Estimates for ideal, clean interfaces

P4/mmm PdHg(101) on Fd-3m Mg2GeO4(111) by surrogate r²SCAN+rVV10 (remark: this method failed a lab check: work of separation) => work of separation per unit area 1.37 J/m^2